Estimated by a model fitted to DFT

crystal, space group, system, theory, remark, result
zinc-blende AlAs, -, Ga on Al's site next to Si on As's site, ML-estimated HSE06, -, binding energy (positive if they attract) (between neutral defects) 0.09 eV
diamond (C), -, In_C-Mg_C pair, ML-estimated HSE06, -, pair binding energy at total charge +2 6.11 eV
InGaZnO4, P2/m, "Be_Ga-Mg_Zn pair, an ordered alloy", surrogate HSE06, shallow levels aren't counted, ε(+1/0) referenced to the valence band edge 0.24 eV
bixbyite Sc2O3, -, Br on O's site next to interstitial Li, ML-predicted HSE06, shallow levels aren't counted, E(0/-2) − E_VBM 5.65 eV
BeO, P63mc, "diffusing Y interstitials carrying total charge +1, wurtzite", ML-predicted HSE06, -, long-range migration barrier 1.34 eV
diamond cubic Si, Fd-3m, Li_i interstitial beside a Se_Si substitution, ML-estimated HSE06, shallow levels aren't counted, transition level below conduction band (+2/+1) 0.96 eV
monoclinic ZrO2, P21/c, Sc_Zr-O_i complex, surrogate HSE06, -, binding energy for Sc_Zr(-1) + O_i(+1) → Sc_Zr–O_i(0) 0.54 eV
zinc-blende ZnTe, -, Cl_Te-Na_Zn pair, ML-estimated HSE06, -, binding energy for all-neutral constituents 3.26 eV